Approximate values from a learned model (not calculations).

Within ML-r2SCAN, Y4GeSi2O9F6 [Cmcm] is found to have a frequency of the strongest IR mode of 821 1/cm.
Within ML-r²SCAN+U and HSE06, RbZnF3 [Pm-3m, no. 221] is found to have a frequency of the strongest IR mode of 284 1/cm.
Within ML-r²SCAN+rVV10 and r²SCAN, KYCd2Te4 [P-3m1, no. 164] is found to have a frequency of the strongest IR mode of 129 1/cm.
FrAuI4 [P-62m] was studied in ML-r²SCAN+rVV10 and r²SCAN, where its frequency of the strongest IR mode equals 135 1/cm.
Within ML-r2SCAN, AuGaZrO4 [P31m, no. 157] is found to have a frequency of the strongest IR mode of 322 1/cm.
BaHgSnSe4 [Ama2, no. 40] was studied in ML-r²SCAN+rVV10 and r²SCAN, where its frequency of the strongest IR mode equals 193 1/cm.
NaBa3BiO6 [P3m1, no. 156] was studied in ML-r²SCAN and HSE06, where its frequency of the strongest IR mode equals 323 1/cm.
InGa2AsSe3 [Pmm2, no. 25] was studied in ML-r²SCAN+rVV10 and r²SCAN, where its frequency of the strongest IR mode equals 235 1/cm.
Ba2CaBN3 [P4/mmm, no. 123] was studied in ML-r2SCAN, where its frequency of the strongest IR mode equals 1446 1/cm.
Within ML-r2SCAN, BeSe2 [C2/c, no. 15] is found to have a frequency of the strongest IR mode of 489 1/cm.
Within ML-r2SCAN, Ga2CS [I-42d, no. 122] is found to have a frequency of the strongest IR mode of 629 1/cm.
Within ML-r2SCAN, Rb2TiF6 [P-3m1] is found to have a frequency of the strongest IR mode of 544 1/cm.
Pb4ZrO6 [Cc, no. 9] was studied in ML-r2SCAN, where its frequency of the strongest IR mode equals 338 1/cm.
Within ML-r²SCAN+rVV10 and r²SCAN, P2O3F4 [Pcca] is found to have a frequency of the strongest IR mode of 1027 1/cm.
ScOI [P4/nmm, no. 129] was studied in ML-r2SCAN, where its frequency of the strongest IR mode equals 387 1/cm.
Within ML-r²SCAN+rVV10 and r²SCAN, CaAl14Sb9P5 [C2] is found to have a frequency of the strongest IR mode of 378 1/cm.